Formula, Symmetry, System, Theory, Remark, Result
Fe₃Co₃Ni₂Sb₈, "P-3m1, No. 164", -, ML-r2SCAN+rVV10, -, formation energy from the elements 0.0 eV/atom
1L-HfS₂ on a Pt₃Sn(111) electrode, -, -, ML-r2SCAN+rVV10 with HSE06 band edges, this method failed a lab check, n-SBH 0.4 eV
Sm₃ScO₆, "P-1, No. 2", -, ML-r²SCAN, -, G-modulus 62 GPa
BaPa2S6, P-31m, -, ML-r2SCAN+rVV10, -, estimated E_g 2.1 eV
amorphous Al₀.₅₂Si₀.₁₉W₀.₁₉Ga₀.₁O₁.₃₉N₀.₃₃, -, -, ML-r2SCAN+rVV10, a learned potential made the glass, E 119 GPa
"YLuO₃/PbTiO₃ heterojunction, pseudomorphic on Ba₀.₅Pb₀.₅Hf₀.₅Ti₀.₅O₃(001)", -, -, an ML model of a dielectric-dependent hybrid+SOC, this method failed a lab check, CBO (PbTiO₃ − YLuO₃) -3.3 eV
Mg₃SiO₅, "P6₃mc, No. 186", -, "ML-r2SCAN, quasi-harmonic to first order", -, direction-averaged linear expansion coefficient α_L(300 K) computed with the r2SCAN functional 9 ×10⁻⁶ K⁻¹
BaCs₂Te₂, "R-3m, No. 166", (01-15) slab, ML-r2SCAN+rVV10, -, ionization potential 3.8 eV
Ca₄Al₆Ga₂BiPO₁₃, "P-1, No. 2", -, ML-r²SCAN, -, high-frequency dielectric constant 4.0
Mo₄₃W₃₆Al₂₁ glass (at.%), -, -, ML-r²SCAN, a learned potential made the glass, E_form 0.2 eV/atom
CdIn₂S₄, "Fd-3m, No. 227", -, ML-r²SCAN, -, average electron effective mass 0.17 m_e
I-42d SiO2(110) on Pm-3m Ti3AlN(100), -, -, ML-r2SCAN+rVV10, this method failed a lab check, work per unit area to separate the interface into two free surfaces 2.5 J m-2